These calculated values have been blurred a little, so none is exact.

Estimated n-SBH change for the indium dopant replacing silicon at site 4 of atomic plane 3 (coordinated by 4 Si) at the interface between silicon and amorphous Ti<sub>0.33</sub>Si<sub>0.67</sub>, sample 2 (approximate HSE06 (Ansatz, unrelaxed, k points: 2, spin orbit: False)): 0.66 eV.
The approximate HSE06 data give the migration energy barrier along the [0 0 1] direction for diffusion of interstitial cobalt in rutile stannic oxide (P4<sub>2</sub>/mnm, no. 136, charge state +3) (remark: At the highest saddle the closed shell isn't the lowest electronic state; If the spin changes on the way, to 2 unpaired electrons, the barrier in r2SCAN could be as low as 1.11 eV; If the spin changes on the way, to 2 unpaired electrons, the barrier in HSE06 could be as low as 0.92 eV; If the spin changes on the way, to 4 unpaired electrons, the barrier in r2SCAN in the smaller cell could be as low as 1.18 eV) as 2.30 eV.
Applied to arsenic on the silicon site next to the oxygen vacancy in alpha-quartz silicon dioxide, approximate HSE06 gives the pair binding energy (Fermi energy at the conduction band edge, positive if bound) as 1.21 eV.
For the transition level ε(2+/0) measured down from the CBM for nitrogen on the oxygen site next to zinc on the aluminum site in α-aluminum oxide (R-3c, no. 167), the approximate HSE06 value is about 6.54 eV.
In this work, the n-type Schottky barrier height for the germanium(001)–tin interface at the approximate r2SCAN with HSE06 band edges level is 0.7 eV.
The short answer is that the approximate HSE06 interfacial segregation energy (Si bulk reference) for an interfacial Mg_Ge or Mg_Si defect in the Si<sub>0.5</sub>Ge<sub>0.5</sub>/Si(110) heterostructure (1.19×10¹⁴ per cm²) (remark: another sort of site lies lower; the alloy is an ordered stand-in) is about -0.50 eV.
For As migration by the vacancy mechanism in Si2N2O (Cmc21, orthorhombic, on N's site, paired with a vacancy of N, charge +1) (remark: The program warned of excitonic_instability at the lowest form or on the highest hop, so an electronic state may not be the lowest; At the highest saddle the closed shell isn't the lowest electronic state), the approximate r2SCAN peak energy of the highest guest-atom jump is about 3.86 eV.
We consider tin on the gallium site next to the gallium vacancy in IGZO (P2/m, no. 10, an ordered alloy) (remark: the host may rearrange around v_Ga(0); v_Ga can rearrange into a lower defect), for which the approximate HSE06 pair binding energy (neutral pair from neutral constituents, positive if bound) is about 2.00 eV.
For a boron nitride/hafnium disulfide van der Waals heterostructure (remark: this method failed a lab check: barrier for holes), approximate r2SCAN+rVV10 with HSE06 band edges gives the hole barrier from HfS<sub>2</sub> into BN as -0.77 eV.
The hole barrier from MgCl<sub>2</sub> into BN obtained with approximate r2SCAN+rVV10 with HSE06 band edges for P-3m1 MgCl2(0001) on F-43m BN(110) is about -0.86 eV.
The electron barrier from GaN into AlN obtained with approximate HSE06 for the interface of AlN grown on (0001) GaN is about 1.5 eV.
The approximate r2SCAN prediction for the E<sub>seg</sub> (relative to bulk Al<sub>0.25</sub>Ga<sub>0.75</sub>As) of interfacial Si occupying Al or Ga lattice sites in the Al<sub>0.25</sub>Ga<sub>0.75</sub>As/GaAs(001) heterostructure (0.78×10¹⁴ per cm²) is -0.01 eV.
